A machine-learned model estimated all of the following values to approximate the stated functional; they are not calculations or measurements. Some random noise has been added.

In surrogate r2SCAN, the segregation energy (negative when the best interface site is more stable than a site inside the semiconductor) associated with Bi on the Si sublattice at the interface between V3Ge and SiGe(001) (remark: an idealized interface) is -2.1 eV.
In the case of an interface between CoAl and Si(001) containing Te substituting for Si (remark: an idealized interface), the dopant segregation energy from surrogate r2SCAN is -1.56 eV.
Modelling one Cl atom in an interstitial position at the interface that Si(001) forms with CuAl (remark: an idealized interface) with surrogate r2SCAN, one finds that the segregation energy (dopant energy at the best interface site minus that inside the semiconductor) is about -2.07 eV.
The surrogate r2SCAN data give the interfacial dopant segregation energy for the Sn_Si substitutional defect where Rh meets Si(111) (remark: an idealized interface) as about 0.0 eV.
In the case of a substitutional S atom at an interface site in the HfRu (relaxed from COD 1538250)/Si(001) stack (remark: an idealized interface), the segregation energy (minimum dopant energy over interface sites minus its energy within the semiconductor) from surrogate r2SCAN is -1.9 eV.
If you need the solute segregation energy (energy with the dopant at its preferred interface site less that with it in the semiconductor) for La2Ni3 on Si(001) with C at an interstitial site at the interface (remark: an idealized interface), surrogate r2SCAN gives -3.5 eV.
In this work, the segregation energy (best interface site versus semiconductor bulk, negative values favour pile-up) for the Lu/SiGe(110) heterointerface hosting an interstitial Au atom (remark: an idealized interface) at the surrogate r2SCAN level is about -3.5 eV.
Checked the surrogate r2SCAN interfacial dopant segregation energy for a single S interstitial at the interface between MoSi2 and Ge(001) (remark: an idealized interface) and got -2.4 eV.
Evaluating the segregation energy (final minus initial energy as the dopant leaves the semiconductor interior for the best interface site) for Mn at an interstitial site at the Sc3Si5 (AlB2 type with ordered vacancies)/Si(001) interface (remark: an idealized interface) with surrogate r2SCAN gives -2.3 eV.
Note that the surrogate r2SCAN bulk-to-interface transfer energy (dopant energy at the best interface site minus that in the semiconductor) for the Fe_i defect located at the SiGe(001)/Cr3Si boundary (remark: an idealized interface) is -2.4 eV.
For reference, the surrogate r2SCAN segregation energy (energy change on moving the dopant from inside the semiconductor to its most stable interface site) for the Sb_Si substitutional defect at the interface of VSi2 on Si(110) (remark: an idealized interface) is -0.8 eV.
With the surrogate r2SCAN functional, the segregation energy (energy change on moving the dopant from inside the semiconductor to its most stable interface site) for an extra Ti atom between lattice sites located at the SiGe(001)/CaSi boundary (remark: an idealized interface) works out to -0.66 eV.
Evaluating the segregation energy (minimum dopant energy over interface sites minus its energy within the semiconductor) for the S-on-Si substitution at the SiGe3(001) face beneath a layer of amorphous Tm0.7Al0.3O0.91N0.39 (remark: an idealized interface; a learned potential made the glass) with surrogate r2SCAN gives about -2.4 eV.
The entry for Sb on a host lattice site at the buried interface of Ru (hcp)-covered SiGe(110) (remark: an idealized interface) records the surrogate r2SCAN segregation energy (dopant energy at the best interface site minus that inside the semiconductor) as about -1.1 eV.
The surrogate r2SCAN data give the solute segregation energy (energy with the dopant at its preferred interface site less that with it in the semiconductor) for B at a site normally held by Si at the interface between amorphous La0.6Sc0.4O1.5 and SiGe(001) (remark: an idealized interface; a learned potential made the glass) as -0.4 eV.
Modelling Sb at a site normally held by Si located at the SiGe(110)/RhGe boundary (remark: an idealized interface) with surrogate r2SCAN, one finds that the segregation energy per dopant atom is about -1.4 eV.
